Estimates for ideal, clean interfaces

- Pm-3m YPd3(111)/Fd-3m ZnGa2O4(111) junction: ML-estimated r²SCAN+rVV10 (remark: this method failed a lab check: work of separation) work of separation 3.04 J m⁻²